Learned estimates of DFT results for real and hypothetical materials

Crystal, Symmetry, Method, Remark, Result
Sc2TiSi2, P4/mbm, ML-DFT-r2SCAN, -, estimated electronic band gap 0.00 eV
CuCd2MnO4, I-42m, ML-DFT-HSE06, -, estimated electronic band gap 0.28 eV
Pb(001) on AlF3(11−20) (rhombohedral trifluoride structure), -, ML-r²SCAN+rVV10, this method failed a lab check, work of separation (WoS) 0.20 J/m²
Rh7Mo7Sn12Ni5 (114) surface, I4/mmm, ML-DFT-r2SCAN, -, surface energy σ 1.42 J/m²
Co2AlTi2Ge3 (111) surface, P4mm, ML-DFT-PBEsol, -, vacuum work function 4.44 eV
film of hexagonal Ru (10-11) on orthorhombic VB (010), -, ML-r²SCAN+rVV10, this method failed a lab check, work of interfacial separation 5.94 J/m²
glassy Ge6As10Sb51S33, -, ML-DFT-HSE06, a learned potential made the glass, estimated band gap excluding tail states 1.50 eV
PtS2 monolayer on a Mg (0001) electrode, -, ML-r²SCAN+rVV10, -, work of adhesion W_adh for rigid separation 2.00 J/m²